Every entry in this file is a machine-learned estimate of what the listed functional would return, not a calculated or measured result. Some random noise has been added.

[surrogate HSE06] The incremental interstitial binding energy for the complex formed when interstitial Cr joins a vacancy whose nearest neighbours include four In in silicon (remark: all defects neutral) is 0.8 eV.
System: the RuAl(110)-on-orthorhombic perovskite-type SrHfO3(001) interface carrying a sheet density of 7.4e14 Cl atoms per cm² (remark: this method failed a lab check: a work of adhesion's change between two substrates); functional: surrogate r2SCAN+rVV10; relaxed film-substrate work of separation: 0.7 J/m².
Property: defect binding energy (pair and separate parts all uncharged, positive means bound); system: germanium with Si on a host lattice site sitting right next to a single Na atom replacing Ge; surrogate HSE06 value: 0.0 eV.
Modelling the Sn-on-Ge substitution at the interface between CaGe and Ge(001) (remark: an idealized interface) with surrogate r2SCAN, one finds that the interface segregation energy is about -0.15 eV.
Density functional theory with surrogate r2SCAN puts the segregation energy (dopant energy at the best interface site minus that inside the semiconductor) for interstitial Ti at the plane of contact between Ta and SiGe(110) (remark: an idealized interface) at about -2.23 eV.
Modelling P substituting for Ge and interstitial Mo side by side in Ge with surrogate HSE06, one finds that the neutral-pair binding energy (positive when the pair is more stable than its separate neutral parts) is 0.5 eV.
The surrogate HSE06 data give the association energy (energy released on pairing, with all species neutral) for a defect pair in anatase TiO2 with an extra Nb atom between lattice sites next to an interstitial Mo atom as 0.2 eV.
For the pair stabilization energy (energy saved by combining two neutral defects into a neutral complex) of the nearest-neighbour configuration of Li at a site normally held by Ga and the Na-on-Ga substitution in GaAs, surrogate HSE06 yields about 0.8 eV.
With exchange and correlation described by surrogate r2SCAN, the segregation energy (best interface site versus semiconductor bulk, negative values favour pile-up) for the LaOs2 (relaxed from COD 1537874)/Si(111) interface with an interstitial O atom (remark: an idealized interface) is -1.84 eV.
Entry for a complex of one Nb atom in place of a host Si atom and an extra F atom between lattice sites at nearest-neighbour separation in SiGe, ordered as zinc blende (the real alloy is random): surrogate HSE06 defect binding energy (pair and separate parts all uncharged, positive means bound) = 2.21 eV.
Going by surrogate r2SCAN+rVV10, the impurity-modified work of separation for the Bi(0001)/Ta-ended TaB2(0001) (aluminium diboride structure) boundary decorated with F at a coverage of 1.71 ML (remark: this method has passed no lab check, and failed one on pairs that react) should be about 0.4 J/m2.
In this work, the pair dissociation energy (energy needed to split the neutral pair into isolated neutral defects) for a pair of adjacent defects in bulk 2H-MoS2 comprising C at an interstitial site and F on the S sublattice at the surrogate HSE06 level is about 2.57 eV.
The surrogate r2SCAN result for the segregation energy (minimum dopant energy over interface sites minus its energy within the semiconductor) of the C_Ge substitutional defect at the interface of Ge(001) with an overlayer of TiSi2 (C54) (remark: an idealized interface) is about -1.3 eV.
If surrogate r2SCAN+rVV10 is used for Rh(111) on Li2CO3(001) (zabuyelite structure) with N at an areal density of 6.1 nm^-2 where the two meet (remark: this method failed a lab check: a work of adhesion's change between two substrates), the resulting impurity-modified work of separation is 0.5 J/m2.
